ML-r2SCAN meta-GGA gives Br solute in Ru at 600 K a free energy of solute segregation to grain boundaries of -1.58 eV. ML-r2SCAN meta-GGA gives F solute in Cu at 450 K a free energy of solute segregation to grain boundaries of -0.99 eV. ML-r2SCAN meta-GGA predicts that W solute in Al at 650 K has a free energy of solute segregation to grain boundaries of -0.35 eV. ML-r2SCAN meta-GGA predicts that Zn solute in Al at 500 K has a free energy of solute segregation to grain boundaries of -0.16 eV. ML-r2SCAN meta-GGA gives Rh in Pd at 450 K a free energy of solute segregation to grain boundaries of -0.11 eV. ML-r2SCAN meta-GGA predicts that Be in Ti at 850 K has a free energy of solute segregation to grain boundaries of -0.38 eV. ML-r2SCAN meta-GGA predicts that Te in Pt at 550 K has a free energy of solute segregation to grain boundaries of -0.77 eV. ML-r2SCAN meta-GGA gives N in Rh at 400 K a free energy of solute segregation to grain boundaries of -0.96 eV. ML-r2SCAN meta-GGA predicts that Cl solute in Pd at 900 K has a free energy of solute segregation to grain boundaries of -0.80 eV. ML-r2SCAN meta-GGA predicts that S solute in Al at 850 K has a free energy of solute segregation to grain boundaries of -1.02 eV. ML-r2SCAN meta-GGA predicts that Zr in Al at 650 K has a free energy of solute segregation to grain boundaries of -0.43 eV. ML-r2SCAN meta-GGA gives In solute in Ag at 700 K a free energy of solute segregation to grain boundaries of -0.12 eV. ML-r2SCAN meta-GGA gives Tc in Ta at 550 K a free energy of solute segregation to grain boundaries of -0.19 eV. ML-r2SCAN meta-GGA gives Nb in hcp Co at 600 K a free energy of solute segregation to grain boundaries of -0.49 eV. ML-r2SCAN meta-GGA gives Zr solute in Pt at 450 K a free energy of solute segregation to grain boundaries of -0.23 eV. ML-r2SCAN meta-GGA gives Rh solute in Cu at 900 K a free energy of solute segregation to grain boundaries of -0.13 eV.